Source of all values: a machine-learned model estimating the named method's output, not calculations or measurements. Some random noise has been added.

With ML-estimated HSE06 hybrid DFT, the total complex binding energy (summed formation energies of the neutral constituents minus that of the neutral cluster) for the SAsV cluster in silicon (Si) is 4.8 eV.
Applied to an interface holding 5.7e14 Cl atoms per square centimetre between Os(0001) and ZrO2-terminated cubic perovskite-structured BaZrO3(001) (remark: not checked against measurements), ML-estimated r2SCAN meta-GGA gives the relaxed film-substrate work of separation as 0.32 J m⁻².
Turning to In(101) on B-type pentoxide-structured Ta2O5(111) with an amount of B equivalent to 1.10 ML where the two meet (remark: this method failed a lab check: a work of adhesion's change between two substrates), the ML-estimated r2SCAN+rVV10 relaxed work of separation (cost per unit area of detaching the film, with the impurity on the more favourable face) amounts to 1.0 J m⁻².
Q: What is the ML-estimated r2SCAN meta-GGA segregation energy (best interface site versus semiconductor bulk, negative values favour pile-up) for an interstitial Sc atom at the ZrH/Si(110) interface (remark: an idealized interface)? A: -2.5 eV.
